Machine-learning estimates for possibly hypothetical materials (not first-principles results).

When YAl2Si2 in I4/mmm is calculated with ML-DFT (r2SCAN), the mean linear thermal expansion at 300 K is 13.8 ppm/K.
We ran ML-r²SCAN, quasi-harmonic to first order on Y7Mg15Ni7B7PbC15 in P4/nmm and found that its mean linear thermal expansion at 300 K by r2SCAN is 9.3 10⁻⁶/K.
When C12H12N2O6 in P-1 is calculated with ML-r²SCAN+rVV10, quasi-harmonic to first order, the mean linear thermal expansion at 300 K by r2SCAN is 19.2 10⁻⁶/K.
When Sc2Ca17 in P63/mmc is calculated with ML-r²SCAN, quasi-harmonic to first order, the mean linear thermal expansion at 300 K by r2SCAN is 18.4 10⁻⁶/K.
When Ra3Li5Y3TeS9 in Cc is calculated with ML-r²SCAN+rVV10, the mean linear thermal expansion at 300 K is 14.7 ppm/K.
We ran ML-DFT (r2SCAN) on LiCd2GaS4 in Pmn21 and found that its mean linear thermal expansion at 300 K is 7.5 ppm/K.
We ran ML-DFT (r2SCAN) on ScNiIn2 in P1 and found that its mean linear thermal expansion at 300 K is 13.8 ppm/K.
We ran ML-r²SCAN+rVV10, quasi-harmonic to first order on CsNa2Bi in Fm-3m and found that its mean linear thermal expansion at 300 K by r2SCAN is 38.2 10⁻⁶/K.
We ran ML-r²SCAN, quasi-harmonic to first order on NaCaAsO4 in P21 and found that its mean linear thermal expansion at 300 K by r2SCAN is 17.1 10⁻⁶/K.
When TiC in Fm-3m is calculated with ML-DFT (r2SCAN), the mean linear thermal expansion at 300 K is 6.0 ppm/K.
We ran ML-r²SCAN, quasi-harmonic to first order on LaNiP in P63/mmc and found that its mean linear thermal expansion at 300 K by r2SCAN is 10.3 10⁻⁶/K.
We ran ML-r²SCAN, quasi-harmonic to first order on Ba2AcPrB6O14 in Cmm2 and found that its mean linear thermal expansion at 300 K by r2SCAN is 7.6 10⁻⁶/K.
When titanium nitride in Amm2 is calculated with ML-DFT (r2SCAN), the mean linear thermal expansion at 300 K is 6.3 ppm/K.
When Nb5Pd4As4 in I4/m is calculated with ML-r²SCAN, quasi-harmonic to first order, the mean linear thermal expansion at 300 K by r2SCAN is 9.8 10⁻⁶/K.
When Ir2Ru in P21/m is calculated with ML-DFT (r2SCAN), the mean linear thermal expansion at 300 K is 6.3 ppm/K.
When B3AlP4 in P-43m is calculated with ML-r²SCAN+rVV10, the mean linear thermal expansion at 300 K is 3.5 ppm/K.